ML-r2SCAN gives trigonal NaCdScI$_{6}$ (P$\bar{3}$1c, #163) a m$_{e}$* (∥ ab) of 2.00 m0.